Crystal & Symmetry & Functional & Volume-normalized absorption cross section of a small nanosphere in water (700–1350 nm) [μm²/μm³] \\
\hline
Ta5RhIr4 & P4/mmm & ML-DFT (r2SCAN) & 8.04 \\